Values estimated by a neural network for known or invented materials

[ML-r2SCAN shifted to the HSE06 gap] Sc2InPuO8 (Cmmm): efficiency of an ideal solar cell 0.5 μm thick by direct absorption = 8.1 %
[ML-r2SCAN+rVV10 shifted to the HSE06 gap] CsKGeSe2S (C2/m): efficiency of an ideal solar cell 0.5 μm thick by direct absorption = 2.4 %
[ML-r2SCAN+U shifted to the HSE06 gap] CsYBeF6 (P2_1/m): efficiency of an ideal solar cell 0.5 μm thick by direct absorption = 0.0 %
[ML-r2SCAN shifted to the HSE06 gap] H7NbN4 (P4_2/nmc): efficiency of an ideal solar cell 0.5 μm thick by direct absorption = 0.2 %
[ML-r2SCAN+rVV10 shifted to the HSE06 gap] C13H17VO3 (P-1): efficiency of an ideal solar cell 0.5 μm thick by direct absorption = 0.7 %
[ML-r2SCAN+rVV10 shifted to the HSE06 gap] C6H4PbS2 (P2_1/c): efficiency of an ideal solar cell 0.5 μm thick by direct absorption = 17.0 %
[ML-r2SCAN+rVV10 shifted to the HSE06 gap] CsThSbTe (R3m): efficiency of an ideal solar cell 0.5 μm thick by direct absorption = 22.0 %
[ML-r2SCAN shifted to the HSE06 gap + spin-orbit coupling] Mg2NbNi3Bi3 (R-3): efficiency of an ideal solar cell 0.5 μm thick by direct absorption = 6.3 %
[ML-r2SCAN+rVV10 shifted to the HSE06 gap] Lu2GeCl2 (R-3m): efficiency of an ideal solar cell 0.5 μm thick by direct absorption = 10.7 %
[ML-r2SCAN shifted to the HSE06 gap] Eu2W3O12 (C2/c): efficiency of an ideal solar cell 0.5 μm thick by direct absorption = 2.2 %
[ML-r2SCAN shifted to the HSE06 gap] Ca4Hf3O10 (I4/mmm): efficiency of an ideal solar cell 0.5 μm thick by direct absorption = 0.0 %
[ML-r2SCAN+U shifted to the HSE06 gap] Mg6CoVO8 (P4/mmm): efficiency of an ideal solar cell 0.5 μm thick by direct absorption = 5.6 %